# Output of a DFT surrogate for possibly hypothetical materials (not first-principles results)

crystal  functional  ρ [g/cm3]
a-Si0.97Sr0.03O1.61N0.24  an ML model of a learned potential  2.41
a-Ga4Si12Se84 (at.%)  an ML model of a learned potential  3.78
amorphous Ge18Ga14Se56Te12  an ML model of a learned potential  4.48
amorphous Al45Si38La17 oxide  an ML model of a learned potential  3.30
amorphous As34Al9Se57  an ML model of a learned potential  4.18
a-Ga13Ge10Si17As21Te39 (at.%)  an ML model of a learned potential  4.74
a-Ge16As35Sb7Se8S34 (at.%)  an ML model of a learned potential  3.81
amorphous Mg46Sb44Sr10 oxide  an ML model of a learned potential  4.17
a-GeO2–SrO–Al2O3 (52.2 mol% GeO2, 36.7 mol% SrO, 11.1 mol% Al2O3)  an ML model of a learned potential  3.81
a-Ga19Ge28Se17S36 (at.%)  an ML model of a learned potential  3.93
a-As19Sb5Se65S11 (at.%)  an ML model of a learned potential  4.12
amorphous Al49Y28Si17Sr6 oxide  an ML model of a learned potential  3.62
a-SiO2–SrO–Al2O3 (47.2 mol% SiO2, 40.4 mol% SrO, 12.4 mol% Al2O3)  an ML model of a learned potential  3.29
a-La2O3–Al2O3–SiO2 (47 mol% La2O3, 27 mol% Al2O3, 26.1 mol% SiO2)  an ML model of a learned potential  4.88
amorphous Sb47Y46Al7 oxide  an ML model of a learned potential  4.79
a-Si0.72Mg0.28O1.38N0.23  an ML model of a learned potential  2.53